Surrogate-model predictions

{"compound": "P-6m2 WN(10-10) on Cmc21 WP2(111)", "method": "estimated r2SCAN+rVV10", "work of interfacial separation [J/m2]": 1.68}
{"compound": "hexagonal Cr₂AlC(0001)/rhombohedral Ni₃S₂(213̄1)", "method": "estimated r2SCAN+rVV10", "work of interfacial separation [J/m2]": 3.16}
{"compound": "hcp Er(101̄1)/hexagonal Mo₂GaC(0001)", "method": "estimated r2SCAN+rVV10", "work of interfacial separation [J/m2]": 3.9}
{"compound": "Pm-3m ScPd3(111) on Fd-3m MgCu2(111)", "method": "estimated r2SCAN+rVV10", "work of interfacial separation [J/m2]": 3.44}